ML estimates.

With ML-r²SCAN+rVV10, we obtain for P2$_{1}$/m In$_{6}$S$_{7}$(001) on top of P$\bar{3}$m1 BaMg$_{2}$Bi$_{2}$(0001) a dipole potential step across the interface of 0.9 eV.

Calculations on CoNiCuO$_{4}$ in P2$_{1}$/c, No. 14 with ML-r²SCAN+U yield a d ln M/d ln V of 0.7.

With ML-r2SCAN, we obtain for Sr3Ca2In5As5O5 in Pc an estimated logarithmic volume derivative of the minimum direct bandgap of -2.9 eV.

Calculations on Sn$_{3}$Ni$_{16}$Cu$_{6}$VO$_{28}$ in P$\bar{1}$, No. 2 with ML-r²SCAN+U shifted to the HSE06 gap yield a long-wavelength refractive index of 2.3.

Calculations on NbZnF$_{6}$ in I$\bar{4}$, No. 82 (T/K = 300) with ML-r2SCAN yield a thermal-conductivity-weighted median phonon group velocity of 2.3 km s⁻¹.

Calculations on PtSn$_{2}$SiO$_{6}$ in R3, No. 146 (T/K = 300) with ML-r²SCAN+U yield an off-diagonal contribution to lattice thermal conductivity in percent of 3.

With ML-r2SCAN, we obtain for Sm3Te7Ir6Pd14 in P21/m a stiffness coefficient c$_{12}$ of 109 GPa.

With ML-r²SCAN+rVV10 shifted to the HSE06 gap, we obtain for HfHg2Se8S2 in P31c a refractive index n in the crystallographic c direction at λ = 589 nm of 3.4.

With ML-r2SCAN, we obtain for Sr$_{2}$ZnSb$_{2}$Au$_{3}$ in R$\bar{3}$m, No. 166 a R(633 nm) of 46 %.

With ML-r2SCAN, we obtain for MoAgV$_{6}$Ti$_{8}$ in Immm, No. 71 a lowest principal unscreened plasma frequency of 2.2 eV.

Calculations on Sb$_{3}$Se$_{8}$ in R$\bar{3}$, No. 148 with ML-r2SCAN yield a B of 21 GPa.

Calculations on a-Sc$_{35.9}$La$_{6.8}$O$_{43.5}$N$_{13.7}$ with ML-r²SCAN+rVV10 (remark: a learned potential made the glass) yield an average bond length of 2.19 Å.